Se-Sb-Te glass (33 at.% Sb and 8 at.% Te, balance Se) / ML-r2SCAN+rVV10 (remark: a learned potential made the glass) / formation energy: -0.1 eV/atom
S-Sb-Ge-Se glass (26 at.% Sb, 21 at.% Ge and 20 at.% Se, balance S) / ML-r2SCAN+rVV10 (remark: a learned potential made the glass) / formation energy: -0.2 eV/atom
amorphous Se oxynitride with 14% N / ML-r2SCAN+rVV10 (remark: a learned potential made the glass) / formation energy: -1.0 eV/atom
Co-P-Zr glass (13 at.% P and 4 at.% Zr, balance Co) / ML-r2SCAN (remark: a learned potential made the glass) / formation energy: -0.1 eV/atom
barium niobium oxide glass (Ba0.95Nb0.05O1.075) / ML-r2SCAN+rVV10 (remark: a learned potential made the glass) / formation energy: -2.8 eV/atom
Se-Te-W glass (41 at.% Te and 9 at.% W, balance Se) / ML-r2SCAN+rVV10 (remark: a learned potential made the glass) / formation energy: 0.0 eV/atom
amorphous Al64Si19Ga17 oxide / ML-r2SCAN+rVV10 (remark: a learned potential made the glass) / formation energy: -2.9 eV/atom
Sr-Se-Sb-Te glass (32 at.% Se, 9 at.% Sb and 8 at.% Te, balance Sr) / ML-r2SCAN+rVV10 (remark: a learned potential made the glass) / formation energy: -1.5 eV/atom
lanthanum tellurium oxide glass (Te/(La+Te) = 0.45) / ML-r2SCAN+rVV10 (remark: a learned potential made the glass) / formation energy: -2.5 eV/atom
amorphous Co64Al24La12 oxide / ML-r2SCAN+rVV10 (remark: a learned potential made the glass) / formation energy: -2.4 eV/atom
silicon titanium strontium oxide glass (Ti/(Si+Ti+Sr) = 0.35, Sr/(Si+Ti+Sr) = 0.11) / ML-r2SCAN+rVV10 (remark: a learned potential made the glass) / formation energy: -3.1 eV/atom
Hf-W-N glass (46 at.% W and 5 at.% N, balance Hf) / ML-r2SCAN (remark: a learned potential made the glass) / formation energy: 0.1 eV/atom
lanthanum titanium oxide glass (Ti/(La+Ti) = 0.48) / ML-r2SCAN+rVV10 (remark: a learned potential made the glass) / formation energy: -3.6 eV/atom
amorphous Si30Ge24Se46 / ML-r2SCAN+rVV10 (remark: a learned potential made the glass) / formation energy: -0.2 eV/atom
Si-W glass (24 at.% W, balance Si, density 2.757 g/cm³) / ML-r2SCAN+rVV10 (remark: a learned potential made the glass) / formation energy: 0.3 eV/atom
Se-Te-Sb-As glass (35 at.% Te, 13 at.% Sb and 6 at.% As, balance Se) / ML-r2SCAN+rVV10 (remark: a learned potential made the glass) / formation energy: 0.0 eV/atom
Ni-Zr-Ti-Nb glass (32 at.% Zr, 10 at.% Ti and 7 at.% Nb, balance Ni) / ML-r2SCAN (remark: a learned potential made the glass) / formation energy: -0.3 eV/atom
Zr-Hf-Cu glass (16 at.% Hf and 9 at.% Cu, balance Zr) / ML-r2SCAN (remark: a learned potential made the glass) / formation energy: 0.1 eV/atom
amorphous Si67Ca33 oxynitride with 34% N / ML-r2SCAN+rVV10 (remark: a learned potential made the glass) / formation energy: -2.5 eV/atom
Ta-C glass (8 at.% C, balance Ta, density 2.368 g/cm³) / ML-r2SCAN+rVV10 (remark: a learned potential made the glass) / formation energy: 0.3 eV/atom
tantalum bismuth zirconium oxide glass (Bi/(Ta+Bi+Zr) = 0.33, Zr/(Ta+Bi+Zr) = 0.15) / ML-r2SCAN+rVV10 (remark: a learned potential made the glass) / formation energy: -2.7 eV/atom
SiAlON glass (31 at.% Si, 10.3 at.% Al, 21.1 at.% O and 37.6 at.% N) / ML-r2SCAN+rVV10 (remark: a learned potential made the glass) / formation energy: -1.7 eV/atom
amorphous Zn58Sb33In9 oxide / ML-r2SCAN+rVV10 (remark: a learned potential made the glass) / formation energy: -1.6 eV/atom
amorphous Si67Ti22B11 oxide / ML-r2SCAN+rVV10 (remark: a learned potential made the glass) / formation energy: -3.0 eV/atom
gallium titanium oxide glass (Ga0.93Ti0.07O1.535) / ML-r2SCAN+rVV10 (remark: a learned potential made the glass) / formation energy: -2.1 eV/atom
lanthanum zirconium hafnium titanium oxide glass (Zr/(La+Zr+Hf+Ti) = 0.33, Hf/(La+Zr+Hf+Ti) = 0.15, Ti/(La+Zr+Hf+Ti) = 0.04) / ML-r2SCAN+rVV10 (remark: a learned potential made the glass) / formation energy: -3.7 eV/atom
amorphous Hf74Al22Zr4 oxide / ML-r2SCAN+rVV10 (remark: a learned potential made the glass) / formation energy: -3.6 eV/atom
amorphous In42Al24Si22Sn12 oxide / ML-r2SCAN+rVV10 (remark: a learned potential made the glass) / formation energy: -2.4 eV/atom
amorphous As83W15Cu2 oxide / ML-r2SCAN+rVV10 (remark: a learned potential made the glass) / formation energy: -1.6 eV/atom
amorphous La53Hf47 oxide / ML-r2SCAN+rVV10 (remark: a learned potential made the glass) / formation energy: -3.8 eV/atom
amorphous In77Cr23 oxide / ML-r2SCAN+rVV10 (remark: a learned potential made the glass) / formation energy: -2.0 eV/atom
amorphous Ta71Sr15Ti14 oxide / ML-r2SCAN+rVV10 (remark: a learned potential made the glass) / formation energy: -3.1 eV/atom